Neural-network predictions for known or invented materials (not first-principles results).

Q: What does ML-r2SCAN meta-GGA give for Pd2S3Se (Pm, No. 6)?
A: The C66 is 18.2 GPa.

Task: estimate the ML-r2SCAN+rVV10 result for Ba2ZnAsTe5 (Cmc21, No. 36).
Answer: C66 18.7 GPa

Q: What does ML-r2SCAN meta-GGA give for Ba2CuAg8 (P4/mmm, No. 123)?
A: The C66 is 17.4 GPa.

Q: What does ML-r2SCAN meta-GGA give for Ba7Ir2Au2 (Cm)?
A: The C66 is 8.9 GPa.

Task: estimate the ML-r2SCAN meta-GGA result for SrMo6Se8 (P-1, No. 2).
Answer: C66 22.7 GPa

Task: estimate the ML-r2SCAN meta-GGA result for CrAl3O6 (C2).
Answer: C66 148.5 GPa

Task: estimate the ML-r2SCAN+rVV10 result for C9H6O7Mg (P-1).
Answer: C66 19.9 GPa

Task: estimate the ML-r2SCAN meta-GGA result for Mn6Bi3Pd4Pt2 (Pbca, No. 61).
Answer: C66 40.6 GPa